Machine-learning estimates, not calculations

Formula; Functional; Remark; Ideal work of separation [J/m2]
AlTi4N3(0001) [P6_3/mmc] grown on Zr3AlN(010) [Cmcm]; surrogate r²SCAN+rVV10; -; 3.83
PtF4(010) [Fdd2] grown on Nd2O2Se(0001) [P-3m1]; surrogate r²SCAN+rVV10; -; 1.81
AuSn(10-11) [P6_3/mmc] grown on Cr(110) [Im-3m]; surrogate r²SCAN+rVV10; -; 2.89
W(100) [Im-3m] grown on Ti3SiC2(10-12) [P6_3/mmc]; surrogate r²SCAN+rVV10; -; 5.04
Cu15Si4(110) [I-43d] grown on P2O5(100) [Pnma]; surrogate r²SCAN+rVV10; this method failed a lab check: work of separation; 0.48
Pb(100) [Fm-3m] grown on TiAl(110) [P4/mmm]; surrogate r²SCAN+rVV10; -; 1.63
Cu3Au(111) [Pm-3m] grown on Ca(111) [Fm-3m]; surrogate r²SCAN+rVV10; -; 2.34
Cmce Bi2TeO6(010) on Cmcm Ta3N5(110); surrogate r²SCAN+rVV10; -; 1.78
Ti2InN(0001) [P6_3/mmc] grown on Mn2Au(110) [I4/mmm]; surrogate r²SCAN+rVV10; -; 3.69
Ti3InN(100) [Pm-3m] grown on V3B4(110) [Immm]; surrogate r²SCAN+rVV10; -; 4.76
Ni3Ge(100) [Pm-3m] grown on Ta2N(11-2-1) [P-31m]; surrogate r²SCAN+rVV10; -; 4.93
B13C2(01-12) [R-3m] grown on CdP2(110) [Pna2_1]; surrogate r²SCAN+rVV10; this method failed a lab check: work of separation; 2.66